Estimates, from a fitted model

Columns: ML-estimated formation enthalpy [eV/atom]; ML-estimated tensile modulus [GPa]; ML-estimated highest phonon frequency [cm⁻¹]; ML-estimated volume per atom [Å^3]; ML-estimated bulk modulus B [GPa]
RhAu, 0.12, 158, 185, 15.26, 207
CZr₂, -0.82, 162, 553, 16.96, 138
K₆CaO₄, -1.65, 46.5, 344, 20.2, 39.1
C6I4O2, 0.03, 15.6, 1817, 23.0, 11.0
Zr₀.₆₁Hf₀.₃₉H₂, -0.55, 96, 1469, 8.98, 121
Nb₅O₈, -2.59, 234, 735, 11.92, 192
K₃Er₄F₁₅, -4.07, 72, 447, 14.93, 61
Lu₆I₇, -1.18, 41.8, 154, 32.3, 30.1
Yb₂Ni, -0.24, 43.0, 172, 25.4, 42.3
AuMnSb2, -0.15, 75, 189, 22.1, 67
SiC0.83O0.17, -0.61, 356, 901, 10.93, 194
MgReH₈N₃Se₄, -0.38, 22.2, 2395, 14.73, 16.1
Ir₆O₁₁F₂, -0.94, 194, 778, 11.03, 246
Li6GeTe2O9, -1.93, 75, 803, 11.82, 48.4
BrFe(SO₄)₂, -1.34, 57, 1240, 14.13, 36.5
GaO2, -1.75, 220, 867, 10.30, 193
NaAl, -0.06, 38.3, 303, 22.8, 32.5
Al₁.₂Cu₀.₈Nb, -0.40, 225, 421, 15.10, 159
Nb₅As₇O₃₀, -1.99, 106, 1018, 13.79, 50
SiZr0.995N0.005 [F-43m], -0.99, 244, 417, 17.59, 143
Rb₂SiBr₆, -1.47, 15.7, 383, 32.3, 13.0
Fe₀.₂₅Co₀.₇₅S₁.₃₃, -0.54, 125, 390, 15.25, 100
Ba(SbS₃)₂, -0.70, 33.9, 387, 26.7, 26.7
LiScCl₄, -2.29, 27.2, 383, 23.2, 18.8